ML estimates for possibly hypothetical materials

ML-DFT (r2SCAN) gives the (001) facet of MgAu6Tl (No. 139) a work function φ of 4.08 eV. ML-DFT (r2SCAN) gives the (001) facet of Mg2Ru2P (No. 127) a work function φ of 3.34 eV. ML-DD-RSH-CAM gives a Na_i center in Na2MgSi (No. 215) (remark: further charges may be stable) a charge-state transition level (+1/0) referenced to the VBM of 0.52 eV. ML-r2SCAN+rVV10 predicts that Li6SeS3 (No. 148) (at 300 K) has a κ_lat without phonon-isotope scattering of 2.99 W/(m·K). ML-r2SCAN+rVV10 gives ScAlN2(010) [wurtzite (10-10)] deposited on cubic PbTiO3(110) (remark: this method failed a lab check) a work of interfacial separation of 1.94 J m⁻². ML-hybrid DFT (HSE06) predicts that Zn3I2Br4 (P1) has an estimated energy gap of 3.97 eV. ML-r2SCAN with hybrid band edges predicts that amorphous Si0.8Sc0.2S1.9 on 4H-SiC (remark: a learned potential made the glass; this method failed a lab check) has an electron barrier from 4H-SiC into Si0.8Sc0.2S1.9 of 1.49 eV. ML-DFT (r2SCAN) predicts that GdZrCrTe2O9 (No. 62) has an elastic shear modulus of 58 GPa. ML-r2SCAN+rVV10 gives bilayer CaSe3 (remark: this method failed a lab check) an interlayer separation energy of 0.334 J m⁻². an ML model of a dielectric-dependent hybrid + spin-orbit coupling predicts that the BaTiO3/BaZrxSn1−xO3 (x = 0.5) heterojunction, (001) orientation, at the in-plane lattice constant of SrTiO3 (remark: this method failed a lab check) has an electron barrier from BaTiO3 into BaZr0.5Sn0.5O3 of 2.73 eV. ML-DFT (r2SCAN) predicts that BaSr2Mg6N6 (No. 162) (remark: without LO-TO splitting) has a maximum zone-center phonon frequency (no LO-TO splitting) of 563 1/cm. ML-r2SCAN+rVV10 gives Ti3C2Cl2/single-layer MoTe2 an unrelaxed W_sep of 0.26 J m⁻². ML-r2SCAN with HSE06's shift gives amorphous Ge13Te29P58 (remark: a learned potential made the glass; this method failed a lab check) an estimated optical gap E_opt from Tauc extrapolation of 0.70 eV. ML-r2SCAN+rVV10 predicts that a film of La(001) on Si2N2O(010) (remark: this method failed a lab check) has a work of separation (WoS) of 2.80 J m⁻². ML-hybrid DFT (HSE06) predicts that Sr2Mn2O5 (Imma) has an estimated energy gap of 1.65 eV. ML-r2SCAN with HSE06 band edges gives a Zn_Se center in CdZn3Se4 (No. 121) (remark: further charges may be stable) a charge-state transition level (+1/0) referenced to the VBM of 1.49 eV. ML-r2SCAN+U+rVV10 gives the (10-11) facet of In6W4Br9Cl9 (No. 194) (from the bulk band edges) an ionization energy of 5.95 eV. ML-hybrid DFT (HSE06) gives a N_Se center in BiSi2Se6 (No. 2) (remark: further charges may be stable) an acceptor ionization energy (0/−1) of 0.41 eV. ML-r2SCAN+rVV10 gives Zn(10-10)/single-layer antimonene an unrelaxed W_sep of 0.43 J m⁻². ML-DFT (r2SCAN) predicts that the (111) facet of face-centered cubic Ni has a r²SCAN adsorption energy of H of -0.56 eV. ML-r2SCAN+rVV10 with HSE06 band edges gives monolayer ZrNCl on ZrC(100) (remark: this method failed a lab check) an electron Schottky barrier of 0.05 eV. ML-DD-r2SCANH with spin-orbit coupling predicts that Rb3SrGa3Sb4O14 (No. 160) has an estimated energy gap of 5.80 eV. ML-RPBE predicts that the (0001) facet of CoGaIO6 (No. 163) has a RPBE adsorption energy of OH of 1.33 eV. ML-r2SCAN+rVV10 predicts that La6Ag2ON (No. 14) has an elastic shear modulus of 24.8 GPa.